Surrogate-model predictions for real and hypothetical materials (not first-principles results)

With ML-r2SCAN meta-GGA, we obtain for In4IrSb (C2/c) an unscreened intraband plasma energy of 3.56 eV.
Calculations on SrTi3Pd6Pt9Rh12 (P4/mmm) with ML-r2SCAN meta-GGA yield an unscreened intraband plasma energy of 4.11 eV.
With ML-r2SCAN meta-GGA, we obtain for orthorhombic intermetallic TiPdZnMg (Cmmm) an unscreened intraband plasma energy of 3.76 eV.
Calculations on trigonal intermetallic SrCa17Mg2Au3 (P-3m1) with ML-r2SCAN meta-GGA yield an unscreened intraband plasma energy of 2.45 eV.
With ML-r2SCAN meta-GGA, we obtain for Cu4GaZr (C2/m) an unscreened intraband plasma energy of 4.52 eV.
With ML-r2SCAN meta-GGA, we obtain for hexagonal Ca3ReGa3Ge2 (calcium rhenium gallium germanide) (P-62m) an unscreened intraband plasma energy of 2.76 eV.
With ML-r2SCAN meta-GGA, we obtain for orthorhombic MgAs3 (magnesium arsenide) (Pmm2) an unscreened intraband plasma energy of 4.02 eV.
With ML-r2SCAN meta-GGA, we obtain for orthorhombic ZrPdSi2 (zirconium palladium silicide) (Cmcm) an unscreened intraband plasma energy of 3.22 eV.
With ML-r2SCAN meta-GGA, we obtain for rhombohedral intermetallic Mn3Pt (R-3m) an unscreened intraband plasma energy of 3.79 eV.
Calculations on La4Mg3Ag (P-3m1) with ML-r2SCAN meta-GGA yield an unscreened intraband plasma energy of 2.86 eV.
With ML-r2SCAN meta-GGA, we obtain for hexagonal BaIr6Ge4 (barium iridium germanide) (P-6m2) an unscreened intraband plasma energy of 2.99 eV.
With ML-r2SCAN meta-GGA, we obtain for tetragonal intermetallic Sr6MgGa2 (I4cm) an unscreened intraband plasma energy of 2.06 eV.